compound & symmetry & functional & mh* (∥ c) [mₑ] \\
\hline
GaK6Na3Sb4 & #194 & ML-r²SCAN+rVV10 & 1.40 \\
Bi4GaInNa6 & #23 & ML-r2SCAN & 0.42 \\
Cs2TcBr5Cl & I4mm & ML-r²SCAN+rVV10 & 3.4 \\
CsNa2RbS2 & #99 & ML-r²SCAN+rVV10 & 6.3 \\